Estimates from a network trained on simulations for materials that may not exist.

Calculations on BaMgMo2O8 [I-4m2, #119] with ML-r2SCAN + SOC yield a conduction band spin-splitting energy of 0 meV. Calculations on Mg9Ti7Ag8Pd2 [P-62m, #189] with ML-r2SCAN yield a lightness in the CIE L*a*b* color space of 82. With ML-r2SCAN+U, we obtain for PaPbSbO6 [P42nm] (at 300 K) a κ-weighted median phonon relaxation time of 9 ps. Calculations on AlB2 [P42/mcm] with ML-r2SCAN yield a width of the widest forbidden frequency range between phonon bands of 18 cm⁻¹. Calculations on YGa7Sn8O28 [P1, #1] with ML-r2SCAN+U yield a Young modulus of 177 GPa. With ML-r2SCAN+rVV10, we obtain for ordered ZnSb0.5As0.5 [Pca2_1, #29] an estimated direct band gap with SOC of 0.6 eV. Calculations on NaBa6CaBi3Te3 [R3, #146] with ML-r2SCAN+rVV10 yield a Young modulus of 43 GPa. With ML-r2SCAN+U, we obtain for Sr4MnZnCuO8 [C2/c, #15] a Debye temperature from the mean lattice vibrational frequency of 557 K. Calculations on LaY2Si3Te9 [P-31m] with ML-r2SCAN yield a r2SCAN E_g w/o SOC of 1.2 eV. Calculations on the (001) surface of Ca5HfN4F2 [Amm2] with ML-r2SCAN yield an average surface stress (f_xx + f_yy)/2 (positive in tension) of 0.0 N/m. With ML-r2SCAN, we obtain for YRhZn [P-62m, #189] a lightness in the CIE L*a*b* color space of 80. With ML-r2SCAN+U, we obtain for K2NaCoF6 [Cm, #8] a bulk modulus of 44 GPa.